Within ML-DFT (r2SCAN), Ca3Ni8Pd (space group R-3m, rhombohedral) is found to have a shear modulus of 53 GPa.

Ni2Si (100)/TiSi (001) was studied in ML-r²SCAN+rVV10 (remark: this method failed a lab check), where its work of separation equals 3.86 J/m².

Within ML-r²SCAN+rVV10, a-HfO2–TiO2–Y2O3 (73.5 mol% HfO2, 18.4 mol% TiO2, 8.1 mol% Y2O3) (remark: a learned potential made the glass) is found to have a density of 8.03 g/cm³.

Within ML-DFT (r2SCAN), Mg5GeS6 (space group C2/m) is found to have a hole mass of 1.15 m_e.

A tantalum substitutional on molybdenum in MoTe2 (space group R3m, rhombohedral) (in the growth that favours it most) was studied in ML-r²SCAN+rVV10 with HSE06 band edges (remark: further charges may be stable), where its formation energy with Fermi level in mid gap equals -0.24 eV.

Within ML-r²SCAN+rVV10 with HSE06 band edges, the Ru (11-20)/1L-WSi2N4 junction (remark: this method failed a lab check) is found to have an electron barrier of 0.57 eV.

Interstitial Li in SiSe2 (space group P21/c) was studied in ML-r²SCAN+rVV10 with HSE06 band edges (remark: further charges may be stable), where its transition level above valence band (+1/0) equals 2.68 eV.

Ba2SrP4N2 (space group P21/c, monoclinic) (temperature: 300) was studied in ML-DFT (r2SCAN), where its mean lattice thermal conductivity with one isotope of each element at 300 K by the Boltzmann equation in r2SCAN equals 1.03 W/(m K).

the HoAs (100)/Ga4GeO8 (20-1) interface was studied in ML-r²SCAN+rVV10 with HSE06 band edges (remark: this method failed a lab check; 4f levels left out), where its electron barrier equals -0.11 eV.

Within ML-DFT (r2SCAN), C12H32Br2NiO4S6 (space group P-1, triclinic) (remark: without LO-TO splitting) is found to have a highest zone-center phonon frequency of 3304 cm⁻¹.

Bi2AuF12 (space group P-1, triclinic) was studied in ML-DFT (r2SCAN) (remark: without LO-TO splitting), where its highest zone-center phonon frequency equals 595 cm⁻¹.

amorphous Fe58Li32Mo10 alloy (at.%) was studied in ML-DFT (r2SCAN) (remark: a learned potential made the glass), where its density equals 5.48 g/cm³.